Approximate values from a learned model for real and hypothetical materials (not first-principles results):

formula  functional  remark  estimated Tauc gap [eV]
As47Te38Sb15 glass  ML-r2SCAN with HSE06's shift  a learned potential made the glass; this method failed a lab check  0.60
HfO2-Al2O3-Ta2O5 glass (molar ratio 65.8:17.4:16.8)  ML-r2SCAN with HSE06's shift  a learned potential made the glass; this method failed a lab check  4.99
amorphous Ta77Zr23 oxide  ML-r2SCAN with HSE06's shift  a learned potential made the glass; this method failed a lab check  4.70
ZrO2-Na2O-Al2O3 glass (molar ratio 74.2:20.1:5.7)  ML-r2SCAN with HSE06's shift  a learned potential made the glass; this method failed a lab check  5.33